All values below are estimates from a machine-learned model of what the named method would give, not calculations or measurements. Some random noise has been added.

Result for the Ti interstitial at the interface of Au3Zn on Si(111) (remark: an idealized interface), ML-predicted r2SCAN level, best-site segregation energy: -1.5 eV.
Based on ML-predicted HSE06, the binding energy (neutral pair relative to its separate neutral parts, positive if bound) for vanadium on a host lattice site directly beside the vanadium-on-Ge substitution in Ge (Fd-3m) is estimated at about 1.5 eV.
For reference, the ML-predicted HSE06 defect-pair binding energy (all species neutral, positive for attraction) for one Bi atom in place of a host Hf atom next to the Hf monovacancy in polar orthorhombic HfO2 is about 3.1 eV.
[ML-predicted HSE06] The pair stabilization energy (energy saved by combining two neutral defects into a neutral complex) for AlAs with substitutional Cl on the As site sitting right next to the Si_As substitutional defect is 1.7 eV.
Note that the ML-predicted HSE06 pair binding energy (neutral charge states, negative if unbound) for a complex of the Br-on-Si substitution and the Mg_Ge substitutional defect at nearest-neighbour separation in SiGe is about 3.2 eV.
The ML-predicted r2SCAN interfacial work of separation (both surfaces relaxed, impurity retained by the one that binds it more strongly) for the Sn(100)/Ga2O3(100) (β-gallia structure) junction incorporating 6.5 H atoms per square nanometre (remark: not checked against measurements) is about 0.2 J/m².
The ML-predicted HSE06 functional places the association energy (energy released on pairing, with all species neutral) for the nearest-neighbour pair of an extra Sc atom between lattice sites and substitutional H on the Sb site in zinc-blende GaSb at 1.7 eV.
Question: For germanium containing the Ag_i defect attached to a complex of one vacancy and two Sn on adjoining lattice sites (remark: all defects neutral), what is the interstitial trapping energy in ML-predicted HSE06? Answer: about 2.55 eV.
System: germanium containing interstitial S and an interstitial Nb atom as nearest neighbours (remark: all defects neutral); functional: ML-predicted HSE06; pairwise binding energy: 0.5 eV.
For the ScGe (CrB type)/Ge(001) interface with a single Ti interstitial (remark: an idealized interface), we find the ML-predicted r2SCAN solute segregation energy (energy with the dopant at its preferred interface site less that with it in the semiconductor) to be -1.5 eV.
This section concerns an interstitial Cu atom paired with the Fe interstitial at nearest-neighbour distance in wurtzite BeO (remark: all defects neutral), whose defect-defect binding energy in ML-predicted HSE06 is about 0.6 eV.
For a defect pair in monolayer MoSe2 with an added O atom on top of the layer next to Zn on the Mo sublattice, the ML-predicted HSE06 defect binding energy (pair and separate parts all uncharged, positive means bound) is about 1.20 eV.
Applied to one W atom in an interstitial position paired with a single Li atom replacing Ge at nearest-neighbour distance in SiGe, ordered as zinc blende (the real alloy is random), ML-predicted HSE06 gives the binding energy (energy released when two neutral defects form a neutral pair) as about 2.37 eV.
Estimated segregation energy (energy change on moving the dopant from inside the semiconductor to its most stable interface site) for a single Ag interstitial at the junction of PtGe and Si(111) (remark: an idealized interface) (ML-predicted r2SCAN): -1.8 eV.
